formula; symmetry; system; theory; remark; result
interface between La2Sb and ZnTe (001); -; -; ML-r²SCAN; -; interface energy -1.42 J/m²
amorphous Ge58Se23Te19; -; -; ML-r²SCAN+rVV10; a learned potential made the glass; Young's modulus 37.3 GPa
a-SiO2/a-HfO2 heterostructure with a ternary oxide interlayer of 75 cation% B and 25 cation% Pr; -; -; ML-r²SCAN; "a learned potential made the glass; this method failed a lab check; the HfO2 is largely crystalline"; threshold shift -0.330 V
Sn4In7Sr4CoAs16; I-4, #82; -; ML-r²SCAN+rVV10; -; shear modulus 19.5 GPa
amorphous SiO2–B2O3–Li2O (68.4 mol% SiO2, 19.7 mol% B2O3, 11.8 mol% Li2O); -; -; ML-r²SCAN with HSE06's shift; "a learned potential made the glass; this method failed a lab check"; predicted Tauc gap 7.49 eV
GaAgS2(0001) surface; P63/mmc, #194; from the bulk band edges; ML-HSE; -; ionization potential 5.04 eV
Be2ZnS3(010) surface; Cmc21, #36; -; ML-r²SCAN; -; ionization potential 6.69 eV
MnCeBa3S6(10-14) surface; R-3c, #167; -; ML-r²SCAN; -; surface energy 0.58 J/m2
CaZn2(O2)(PO4)2; C2/c; S on P's site; ML-r²SCAN with HSE06 band edges; further charges may be stable; transition level above valence band (+1/0) 3.13 eV
ReSmCs2N4; Pmn21, #31; temperature: 300; ML-r²SCAN; -; mean lattice thermal conductivity with one isotope of each element at 300 K by the Boltzmann equation in r2SCAN 1.13 W/(m K)
amorphous Se81S13Si6; -; -; ML-r²SCAN+rVV10; a learned potential made the glass; Young's modulus 11.2 GPa
solid solution of boron in cobalt at a temperature of 550 K; -; -; ML-r²SCAN; -; free energy of segregation to grain boundaries -1.47 eV
B6As (10-11)/AlP (100); -; -; ML-r²SCAN+rVV10; this method failed a lab check; work of separation 2.80 J/m²
β-In0.5Ga1.5O3/β-Al0.75Ga1.25O3 on β-Al0.75Ga1.25O3(−201); -; -; an ML model of a dielectric-dependent hybrid + SOC; this method failed a lab check; hole barrier from the first layer into the second 0.50 eV
LiGa (111)/Pt2B (0001); -; -; ML-r²SCAN+rVV10; this method failed a lab check; work of separation 2.55 J/m²
CuPd (110) on a MgB2 (10−11) substrate; -; -; ML-r²SCAN+rVV10; this method failed a lab check; work of separation 3.25 J/m²
Ti2InN (0001)/Si3Ge (210) [diamond structure (310)] contact; -; -; ML-r²SCAN+rVV10 with HSE06 band edges; this method failed a lab check; electron barrier 0.34 eV
Sr2GeSe4; Ama2, #40; Al atom occupying a Ge lattice site; ML-HSE; further charges may be stable; transition level above valence band (+1/0) 0.36 eV
IrAgCaF6(0001) surface; P-31c, #163; from the bulk band edges; ML-HSE; -; ionization potential 6.55 eV
amorphous Hf0.79Si0.21O1.41N0.4; -; -; ML-r²SCAN+rVV10; a learned potential made the glass; Young's modulus 144 GPa
GaWF6(10-11) surface; R-3, #148; from the bulk band edges; ML-HSE; -; ionization potential 7.18 eV
Ru5Al4Y6Ca5; Pmmm, #47; -; ML-r²SCAN; -; predicted band gap 0.00 eV
Sb(0001) on TiO2(101) (rutile structure); -; -; ML-r²SCAN+rVV10; this method failed a lab check; work of separation 0.30 J/m²
C11H11NOS2; P-31c, #163; -; ML-r²SCAN+rVV10; -; electron effective mass 4.7 m_e